Values estimated by a neural network for possibly hypothetical materials (not calculations)

When orthorhombic AgSbS2 (Pnma) is calculated with ML-r2SCAN+rVV10, the mean lattice thermal conductivity with one isotope of each element at 300 K by the Boltzmann equation in r2SCAN is 0.85 W/(m K).

When BaZrO3 (100) contacted by Tm (10-10) is calculated with ML-r2SCAN+rVV10 with HSE06 band edges (remark: this method failed a lab check; 4f levels left out), the electron barrier is 0.39 eV.

We ran ML-DFT (r2SCAN) on monoclinic RuGdLa2O6 (C2/m) and found that its mean electron mass is 5.4 m_e.

When glassy titanium tantalum tin barium oxide (Ti0.58Ta0.26Sn0.1Ba0.06O2.07) is calculated with ML-r2SCAN with HSE06's shift (remark: a learned potential made the glass; this method failed a lab check), the predicted Tauc gap is 4.14 eV.